# ML estimates for possibly hypothetical materials

crystal; symmetry; theory; remark; result
MnInHfS3; Cmcm; ML-r²SCAN; -; elastic stiffness C11 87 GPa
BeSnPSe; I4/m, #87; ML-r²SCAN; -; vibrational free energy at 1000 K -334 meV/atom
cesium copper tribromide; Pm, #6; ML-r2SCAN+rVV10; -; crystal density 4.67 g/cm3
Ca₈Ni₂PdSe; I4/m, #87; ML-r²SCAN; -; √⟨v_F²⟩ 3.18 ×10⁵ m/s
Ba₃Pt₄In₂Ga₂; P3̄m1, #164; ML-r²SCAN; -; Fermi-level density of states 0.476 per eV per atom
Co7Mg5; C2/m; ML-r2SCAN+rVV10; -; crystal density 5.24 g/cm3
Ba₄SnRu₃O₁₂; R3̄m, #166; ML-r²SCAN; -; elastic modulus (E) 129 GPa
La2ScTiS6; P21/c; ML-r²SCAN; -; mean sound velocity vm 3.27 km s⁻¹
ZrTiB₃; Cmcm, #63; ML-r²SCAN; probably metallic, and in good metals electrons carry most of the heat; minimum lattice thermal conductivity 2.63 W/m·K
AlTaB4; Immm; ML-r²SCAN; -; K/μ 1.251
Mo₃ZnAl₅; P3₂21, #154; ML-r²SCAN; -; net spin moment 0.001 μB per atom
CoGe₃As₆Te₂O₂₄; P1, #1; ML-r2SCAN+U; -; VB1–VB2 splitting in the spin channel of the VBM 0.110 eV
Te₄Ga; Fdd2, #43; ML-r²SCAN; -; hyperbolic spectral bandwidth Δ(ħω) 0.273 eV
Ni₄AlSnGe; P1, #1; ML-r²SCAN; -; highest magnetic moment on any atom 0.202 μB
CeO₂ (111) [Fm3̄m]/SnO₂ (100) [P4₂/mnm] interface; -; ML-r2SCAN+rVV10 with HSE06 band edges; -; conduction band offset (CeO₂ relative to SnO₂) 1.00 eV
La₆N₂Se₃S; C2/m, #12; ML-r²SCAN; -; crystal density 6.37 g/cm3